Ni2Pt3Ru4 (C2/m) was studied in ML-r2SCAN meta-GGA, where its E_coh (SOC) equals 5.4 eV per atom. Within ML-r2SCANh, ordered Cd₀.₅Hg₀.₅Se (R3m, #160) is found to have an estimated E_g^dir of 0.5 eV. AlZn₄Ca₅ (P4/mmm, #123) was studied in ML-r2SCAN meta-GGA, where its free-carrier plasma energy without interband screening equals 5.7 eV. Within ML-r2SCAN meta-GGA, PdNiMg₃Ca (Cccm, #66) is found to have a λ_dip (reflectance) of 503 nm. Within ML-r2SCAN meta-GGA, Sc₃MgAg₂ (Fmmm, #69) is found to have a λ_dip (reflectance) of 461 nm. V₂TiO₇ (Pa-3, #205) was studied in ML-r2SCAN meta-GGA, where its phonon free energy F_ph(50 K) equals 73 meV atom⁻¹. SrBa₂Li₄P₄ (Immm, #71) was studied in ML-r2SCAN+rVV10 and r2SCAN, where its ⟨ħω_LO⟩ equals 32 meV. Within ML-r2SCAN shifted to the HSE06 gap, Mg₃Ti₃In₂Sb₆Pd₄ (I-42d, #122) is found to have an energy at which direct absorption first reaches 1 per micrometre of 1.0 eV.